Calculated results with some random noise added

According to approximate HSE06, Sn_Si–V_Si pair, q = -2 in SiC (4H, unpaired electrons: 2) has a migration barrier (within the (0 0 1) plane) of 3.05 eV.

According to approximate r2SCAN, H_i carrying total charge -1 in α-Al2O3 has an activation energy for migration (in all three dimensions) of 1.46 eV.